Surrogate-model predictions

## α-quartz SiO2, gallium replacing a silicon atom next to selenium in place of one oxygen atom
estimated HSE06 results
equilibrium binding energy at mid-gap: 0.52 eV

## HfO2 in Pca21, single Nb atom replacing Hf and an interstitial H atom side by side
surrogate HSE06 results
remark: shallow levels aren't counted
(-4/-5) level measured from the valence band maximum: 5.96 eV

## Si2N2O in Cmc21, complex of W at a Si site and a Na interstitial
ML-estimated HSE06 results
remark: shallow levels aren't counted
+2/+1 level relative to the VBM: 2.09 eV

## diamond cubic Si in Fd-3m, Te on the Si sublattice in the first coordination shell of the Ag_Si substitutional defect
surrogate HSE06 results
binding energy (Fermi level at mid-gap): 1.68 eV

## ZrO2 in P42/nmc, Mo interstitial with charge +4, tetragonal
ML-estimated HSE06 results
migration barrier: 2.43 eV

## rutile SnO2, Nb occupying one Sn site paired with substitutional O on the Sn site at nearest-neighbour distance
surrogate HSE06 results
binding energy with pair and constituents neutral: 1.43 eV

## GaSb, mobile interstitial Ar, q = 0, zinc-blende
ML-r2SCAN results
migration energy: 0.93 eV

## ZrSiO4 in I41/amd, Al at a Si site next to Ca replacing a Si atom
ML-estimated HSE06 results
binding energy (positive if they attract) (Al_Si(-1) + Ca_Si(-2) → Al_Si–Ca_Si(-3)): -0.65 eV